Output of a DFT surrogate for possibly hypothetical materials (not simulated directly)

Crystal	Space group	Theory	Remark	Maximum zone-center phonon frequency (no LO-TO splitting) [1/cm]
Mg3Ga4Sb2F24	Pmmm	ML-r2SCAN+rVV10	without LO-TO splitting	656
CdGa2AsSe2	I-4m2	ML-DFT-r2SCAN	without LO-TO splitting	249